Estimated by a model fitted to DFT

monoclinic HfO2, nearest-neighbour pair of substitutional C on the O site and a single Li atom replacing Hf by estimated HSE06 => defect-pair binding energy for C_O(+4) + Li_Hf(-3) → C_O–Li_Hf(+1) 4.69 eV
wurtzite AlN, Ge-on-Al substitution paired with Cl occupying one N site at nearest-neighbour distance by ML-predicted HSE06 => fixed-charge binding energy (q = -1) 1.62 eV
CaF2 (space group Fm-3m), Au on interstitial sites with charge -1, fluorite-type by ML-estimated r2SCAN => hopping barrier for long-range diffusion 1.19 eV
ZnSe (space group F-43m), substitutional Si on the Zn sublattice diffusing with a Zn vacancy in the 0 charge state, zinc-blende by ML-predicted HSE06 => migration energy 2 eV
cubic Sc2O3, complex of substitutional Be on the Sc sublattice and an O vacancy by surrogate HSE06 (remark: shallow levels aren't counted) => transition level below conduction band (0/-1) 0.84 eV
alpha-Al2O3, complex of a Cd_Al substitution and a copper atom at an interstitial site by surrogate HSE06 (remark: shallow levels aren't counted) => transition level above valence band (+1/0) 3.16 eV
orthorhombic Si2N2O, La substituting for Si paired with Zn replacing a Si atom by ML-estimated HSE06 (remark: shallow levels aren't counted) => 0/-1 level relative to the VBM 1.51 eV
bulk hexagonal BN, P_N-Zn_B pair by ML-predicted HSE06 => charge-conserving binding energy for P_N(0) + Zn_B(0) → P_N–Zn_B(0) 1.59 eV
monoclinic ZrO2 (space group P21/c), Ba on Zr's site next to interstitial Be by ML-predicted HSE06 (remark: shallow levels aren't counted) => E(+2/0) − E_VBM 1.18 eV
wurtzite GaN, nearest-neighbour pair of the F-on-N substitution and Lu occupying one Ga site by ML-estimated HSE06 => charge-conserving binding energy for F_N(0) + Lu_Ga(0) → F_N–Lu_Ga(0) 0.73 eV
hexagonal La2O3, Nb interstitial with charge 0 by surrogate r2SCAN => migration barrier 1.27 eV
zinc-blende InP (space group F-43m), Zn atom occupying an In site next to a Cu_i interstitial by surrogate HSE06 => defect-pair binding energy for Zn_In(-1) + Cu_i(+1) → Zn_In–Cu_i(0) 0.52 eV